Estimated by a model fitted to DFT

estimated r²SCAN+rVV10 run on CuPd(110) on WO3(001) (monoclinic tungsten trioxide structure) (remark: this method failed a lab check: a work of adhesion's change between two substrates) finished: work of separation (WoS) = 0.7 J/m²